Machine-learning estimates, not calculations

{"formula": "monoclinic HfO2", "sg": "P21/c", "case": "complex of Be in place of one Hf atom and a F interstitial", "xc": "surrogate HSE06", "remark": "shallow levels aren't counted", "-1/-3 charge-state transition energy above the VBM [eV]": 2.35}